CaGeP2 in I-42d by ML-HSE => electronic permittivity 8.4